# Predictions of a model fitted to DFT

ML-DFT-r2SCAN run on Co3 Ru3 Zr10 (R-3m) finished: ΔHf (incl. SOC) = -0.3 eV/atom
ML-r2SCAN shifted to the HSE06 gap run on Al2In3GaAs4P2 (P21) finished: ideal solar cell efficiency for a 0.5 μm thick absorber with direct absorption only = 26 %
ML-r2SCAN shifted to the HSE06 gap run on O13 Pb4 Ta3 Y1 (R3m) finished: ideal solar cell efficiency for a 0.5 μm thick absorber with direct absorption only = 2 %
ML-DFT-r2SCAN run on Pd3 Sn1 (Pm-3m) finished: F_vib including zero-point energy at 100 K = 17 meV/atom